Machine-learning estimates, not calculations

a rhombohedral NiS(10-11)/cubic Co2MnSn(100) junction was studied in surrogate r²SCAN+rVV10, where its work of separation equals 3.11 J/m2.
Within surrogate r²SCAN+rVV10, a cubic Al(111)/cubic K2PtCl6(110) junction (remark: this method failed a lab check: work of separation) is found to have a work of separation of 0.44 J/m2.
Within surrogate r²SCAN+rVV10, a cubic MgAl2O4(100)/monoclinic Ba2ZnO3(001) junction is found to have a work of separation of 2.14 J/m2.
Within surrogate r²SCAN+rVV10, an orthorhombic YSi(111)/cubic HoRh(110) junction is found to have a work of separation of 2.55 J/m2.
a cubic TiN(100)/tetragonal MnF2(110) junction was studied in surrogate r²SCAN+rVV10 (remark: this method failed a lab check: work of separation), where its work of separation equals 1.1 J/m2.
Pnma NiSi(111) on Pmn21 Cu2ZnSiS4(110) was studied in surrogate r²SCAN+rVV10 (remark: this method failed a lab check: work of separation), where its work of separation equals 1.14 J/m2.
I4/mcm CuAl2(211) on P4/mmm TiAl(001) was studied in surrogate r²SCAN+rVV10, where its work of separation equals 4.29 J/m2.
I4/mcm W2B(001) on P-43m Cu3TaS4(110) was studied in surrogate r²SCAN+rVV10 (remark: this method failed a lab check: work of separation), where its work of separation equals 2.38 J/m2.